Approximate values from a learned model (not calculations)

We ran ML-DFT-HSE06 on CeTh$_7$V$_8$O$_{23}$ [F$\bar{4}$3m] and found that its predicted E$_{gap}$ is 1.69 eV.
We ran ML-G0W0 with spin-orbit coupling on LiSrN [P2$_1$3] and found that its predicted E$_{gap}$ is 2.30 eV.
We ran ML-DD-r²SCANH with spin-orbit coupling on KScSnO4 [Pmc21] and found that its predicted E$_{gap}$ is 5.91 eV.
We ran ML-DFT-HSE06 on NaTlCd2Cl6 [R3] and found that its predicted E$_{gap}$ is 4.16 eV.
We ran ML-DFT-HSE06 on Sr4Ag2As2SeS [P-3m1] and found that its predicted E$_{gap}$ is 1.08 eV.
When CdZrN2 [I-42d] is calculated with ML-DFT-HSE06, the predicted E$_{gap}$ is 2.66 eV.
We ran ML-DFT-HSE06 on Cu$_2$SnGaS$_4$ [I$\bar{4}$2m] and found that its predicted E$_{gap}$ is 0.00 eV.
When Ni5Te2O12 [C2] is calculated with ML-DFT-HSE06, the predicted E$_{gap}$ is 1.91 eV.
We ran ML-HSE06+D3 on PdC$_{11}$F$_9$ [P2$_1$/c] and found that its predicted E$_{gap}$ is 2.61 eV.
We ran ML-DFT-HSE06 on KInAl$_2$SnP$_4$ [R3m] and found that its predicted E$_{gap}$ is 1.39 eV.
We ran an ML model of an optimally tuned hybrid with spin-orbit coupling on RaCaPrCuO$_6$ [P$\bar{1}$] (remark: 4f levels left out) and found that its predicted E$_{gap}$ is 2.77 eV.
When C$_{17}$H$_{14}$CuN$_3$S [P$\bar{1}$] is calculated with ML-DFT-HSE06, the predicted E$_{gap}$ is 2.42 eV.